# Surrogate-model predictions for known or invented materials (not calculations)

ML-r2SCAN+rVV10 with HSE06 band edges run on thallium(0001) on pseudobrookite-type tantalum(V) nitride (110) finished: ΦBn = 0.27 eV
ML-r2SCAN+rVV10 with HSE06 band edges run on Ir(001) on WO3(010) (monoclinic tungsten trioxide structure) finished: ΦBn = 0.05 eV
ML-r2SCAN+rVV10 with HSE06 band edges run on ruthenium aluminide (110) on orthorhombic perovskite-type lanthanum indate (100) finished: ΦBn = 1.30 eV
ML-r2SCAN+rVV10 with HSE06 band edges run on ruthenium aluminide (110) on wolframite-type magnesium tungstate (010) finished: ΦBn = 0.68 eV
ML-r2SCAN+rVV10 with HSE06 band edges run on sodium(110) on titanium dioxide (101) (rutile type) finished: ΦBn = 0.20 eV
ML-r2SCAN+rVV10 with HSE06 band edges run on platinum(111) on sinoite-type disilicon dinitride oxide (010) finished: ΦBn = 4.69 eV
ML-r2SCAN+rVV10 with HSE06 band edges run on ruthenium(0001) on scheelite-type YLF(112) finished: ΦBn = 4.23 eV
ML-r2SCAN+rVV10 with HSE06 band edges run on thallium(0001) on zircon-type scandium phosphate (100) finished: ΦBn = 1.56 eV
ML-r2SCAN+rVV10 with HSE06 band edges run on gold(111) on orthorhombic perovskite-type calcium titanate (001) finished: ΦBn = 0.91 eV
ML-r2SCAN+rVV10 with HSE06 band edges run on Pd(001) on YVO4(100) (zircon structure) finished: ΦBn = 0.75 eV
ML-r2SCAN+rVV10 with HSE06 band edges run on thallium(0001) on TiO2-terminated cubic perovskite-type barium titanate (001) finished: ΦBn = -0.03 eV
ML-r2SCAN+rVV10 with HSE06 band edges run on titanium nitride (001) on hafnium oxide (001) (baddeleyite type) finished: ΦBn = 1.23 eV
ML-r2SCAN+rVV10 with HSE06 band edges run on Os(0001) on SnO2(100) (rutile structure) finished: ΦBn = 0.17 eV
ML-r2SCAN+rVV10 with HSE06 band edges run on Zr(0001) on ZnTiO3(0001) (ilmenite structure) finished: ΦBn = 0.76 eV
ML-r2SCAN+rVV10 with HSE06 band edges run on vanadium(110) on β-NaFeO2-type lithium gallate (100) finished: ΦBn = 0.84 eV
ML-r2SCAN+rVV10 with HSE06 band edges run on Na(110) on KCl(001) (rock salt structure) finished: ΦBn = 1.28 eV
ML-r2SCAN+rVV10 with HSE06 band edges run on titanium aluminide (101) on silicon carbide (112̄0) (4H type) finished: ΦBn = 1.31 eV
ML-r2SCAN+rVV10 with HSE06 band edges run on hafnium(0001) on K-terminated cubic perovskite-type potassium magnesium fluoride (001) finished: ΦBn = 2.93 eV
ML-r2SCAN+rVV10 with HSE06 band edges run on rhodium(001) on monoclinic tungsten trioxide-type tungsten trioxide (001) finished: ΦBn = 0.27 eV
ML-r2SCAN+rVV10 with HSE06 band edges run on hafnium(0001) on scheelite-type YLF(112) finished: ΦBn = 3.26 eV
ML-r2SCAN+rVV10 with HSE06 band edges run on Pt3Sn(111) on HfO2(100) (polar orthorhombic hafnia structure) finished: ΦBn = 2.35 eV
ML-r2SCAN+rVV10 with HSE06 band edges run on Hf(0001) on BN(0001) (layered boron nitride structure) finished: ΦBn = 2.70 eV
ML-r2SCAN+rVV10 with HSE06 band edges run on Au(001) on ThO2(110) (fluorite structure) finished: ΦBn = 4.01 eV
ML-r2SCAN+rVV10 with HSE06 band edges run on niobium(110) on B-type pentoxide-type tantalum pentoxide (100) finished: ΦBn = 0.85 eV